Surrogate-model predictions

Formula & Functional & Remark & Separation work [J/m^2] \\
\hline
HoMg(100) on PdGe(011) & estimated r²SCAN+rVV10 & - & 3.1 \\
Ru$_{7}$B$_{3}$(10$\bar{1}$0) on ScB$_{2}$(10$\bar{1}$1) & estimated r²SCAN+rVV10 & - & 4.3 \\
Nb$_{3}$B$_{4}$(001) on AgGaSe$_{2}$(110) & estimated r²SCAN+rVV10 & this method failed a lab check: work of separation & 2.5 \\
R-3m KErS2(0001) on Fm-3m Rb2TeCl6(111) & estimated r²SCAN+rVV10 & - & 0.3 \\